Estimated by a model fitted to DFT

monoclinic HfO$_2$, B$_{\mathrm{Hf}}$–V$_{\mathrm{O}}$ center | estimated DFT-HSE06 | pairing energy for neutral defects (energy released on pairing) 4.14 eV
wurtzite GaN (P6$_3$mc), Ge$_{\mathrm{Ga}}$–C$_{\mathrm{i}}$ center | surrogate DFT-HSE06 | pairing energy for Ge$_{\mathrm{Ga}}$[1+] + C$_{\mathrm{i}}$[1-] → (Ge$_{\mathrm{Ga}}$–C$_{\mathrm{i}}$)[0] (energy released on pairing) 0.79 eV